Surrogate-model predictions

Task: estimate the surrogate HSE06 hybrid DFT result for Sn_Ga-Cl_i in wurtzite GaN (remark: shallow levels aren't counted).
Answer: donor ionization energy (0/+1) 1.25 eV